Surrogate-model predictions

| crystal | space group | system | functional | result |
|---|---|---|---|---|
| α-quartz O₂Si | P3₂21, No. 154 | potassium–chromium defect pair (Kᵢ–Crᵢ) | ML-predicted HSE06 | binding energy Eb (> 0 is attractive) for Crᵢ (q = +2) + Kᵢ (q = +1) -> (Crᵢ–Kᵢ) (q = +3) -1.42 eV |
| o-HfO₂ | Pca2₁, No. 29 | complex of a vanadium interstitial and tantalum replacing hafnium | ML-estimated HSE06 | binding energy Eb (> 0 is attractive) for Ta(Hf) (q = -4) + vanadiumᵢ (q = -2) -> (Ta(Hf)–vanadiumᵢ) (q = -6) 0.29 eV |
| α-OSn | P4/nmm, No. 129 | complex of a vanadium interstitial and strontium replacing tin | estimated HSE06 | binding energy Eb (> 0 is attractive) for neutral defects 0.19 eV |
| β-CSi | - | vacancy–phosphorus defect pair (V(C)–P(C)) | ML-predicted HSE06 | binding energy Eb (> 0 is attractive) for neutral defects 0.91 eV |
| Ge | - | lithium–lithium defect pair (Liᵢ–Liᵢ) | ML-predicted HSE06 | binding energy Eb (> 0 is attractive) for Liᵢ (q = +1) + Liᵢ (q = +1) + 2 e⁻ -> (Liᵢ–Liᵢ) (q = 0) 0 eV |
| corundum (Al₂O₃) | - | vacancy–cadmium defect pair (V(O)–Cd(Al)) | estimated HSE06 | binding energy Eb (> 0 is attractive) for neutral defects 4.57 eV |
| InGaZnO4 | P2/m | Cd on In's site next to interstitial F, an ordered alloy | ML-estimated HSE06 | binding energy Eb (> 0 is attractive) for neutral defects 0.61 eV |
| zircon-type HfO₄Si | - | chlorine–vacancy defect pair (Clᵢ–V(Si)) | estimated HSE06 | binding energy Eb (> 0 is attractive) for V(Si) (q = 0) + Clᵢ (q = +1) -> (V(Si)–Clᵢ) (q = +1) 3.44 eV |
| GaN | - | nickel–chromium defect pair (Niᵢ–Crᵢ) | ML-HSE06 | binding energy Eb (> 0 is attractive) for Crᵢ (q = +2) + Niᵢ (q = +1) -> (Crᵢ–Niᵢ) (q = +3) -0.64 eV |
| tetragonal GeO₂ | - | carbon–lithium defect pair (Cᵢ–Li(Ge)) | ML-predicted HSE06 | binding energy Eb (> 0 is attractive) for Li(Ge) (q = -2) + Cᵢ (q = +4) -> (Li(Ge)–Cᵢ) (q = +2) 5.45 eV |
| AlAs | - | zirconium–iodine defect pair (Zr(Al)–I(As)) | ML-estimated HSE06 | binding energy Eb (> 0 is attractive) for I(As) (q = 0) + Zr(Al) (q = 0) -> (I(As)–Zr(Al)) (q = 0) 1.09 eV |
| zinc blende SZn | - | vacancy–carbon defect pair (V(S)–C(S)) | surrogate HSE06 | binding energy Eb (> 0 is attractive) for C(S) (q = -1) + V(S) (q = +2) -> (C(S)–V(S)) (q = +1) 1.2 eV |
| rhombohedral AlLaO₃ | R3̄c, No. 167 | hydrogen–nickel defect pair (Hᵢ–Ni(Al)) | ML-predicted HSE06 | binding energy Eb (> 0 is attractive) for Ni(Al) (q = -1) + Hᵢ (q = -1) -> (Ni(Al)–Hᵢ) (q = -2) 0.15 eV |
| wurtzite BeO | P6₃mc, No. 186 | lithium–copper defect pair (Liᵢ–Cuᵢ) | ML-estimated HSE06 | binding energy Eb (> 0 is attractive) for Cuᵢ (q = +1) + Liᵢ (q = +1) -> (Cuᵢ–Liᵢ) (q = +2) -0.49 eV |
| cubic C | Fd3̄m, No. 227 | carbon–chlorine defect pair (Cᵢ–Cl(C)) | surrogate HSE06 | binding energy Eb (> 0 is attractive) for Fermi level in the middle of the gap 5.91 eV |
| AlN | - | magnesium–potassium defect pair (Mg(Al)–K(Al)) | ML-HSE06 | binding energy Eb (> 0 is attractive) for K(Al) (q = +1) + Mg(Al) (q = -1) -> (K(Al)–Mg(Al)) (q = 0) 0.82 eV |
| beta-N₄Si₃ | P6₃/m, No. 176 | titanium–strontium defect pair (Ti(Si)–Sr(Si)) | surrogate HSE06 | binding energy Eb (> 0 is attractive) for neutral defects 0.68 eV |
| monoclinic O₂Zr | - | tantalum–barium defect pair (Ta(Zr)–Ba(Zr)) | estimated HSE06 | binding energy Eb (> 0 is attractive) for Ba(Zr) (q = 0) + Ta(Zr) (q = +1) -> (Ba(Zr)–Ta(Zr)) (q = +1) 0.22 eV |
| β-Ga₂O₃ | C2/m, No. 12 | potassium–tin defect pair (Kᵢ–Sn(Ga)) | ML-predicted HSE06 | binding energy Eb (> 0 is attractive) for neutral defects -0.38 eV |
| Si | - | nickel–carbon defect pair (Niᵢ–Cᵢ) | ML-estimated HSE06 | binding energy Eb (> 0 is attractive) for Cᵢ (q = +1) + Niᵢ (q = 0) -> (Cᵢ–Niᵢ) (q = +1) 0.73 eV |
| CuAu-type In₀.₅Ga₀.₅As | - | niobium–iron defect pair (Nb(In)–Fe(Ga)), alloy with ordered site occupancy | estimated HSE06 | binding energy Eb (> 0 is attractive) for neutral defects 0.28 eV |
| AsGa | - | magnesium–germanium defect pair (Mg(Ga)–Ge(Ga)) | estimated HSE06 | binding energy Eb (> 0 is attractive) for Fermi level at the valence band maximum 0.29 eV |
| zinc blende Si₀.₅Ge₀.₅ | - | tin–fluorine defect pair (Sn(Ge)–F(Ge)), alloy with ordered site occupancy | ML-estimated HSE06 | binding energy Eb (> 0 is attractive) for Fermi level at the valence band maximum 0.23 eV |
| monoclinic ordered Hf₀.₅Zr₀.₅O₂ | Pc, No. 7 | tantalum–tantalum defect pair (Ta(Hf)–Ta(Hf)), alloy with ordered site occupancy | surrogate HSE06 | binding energy Eb (> 0 is attractive) for Ta(Hf) (q = +1) + Ta(Hf) (q = +1) -> (Ta(Hf)–Ta(Hf)) (q = +2) 0.01 eV |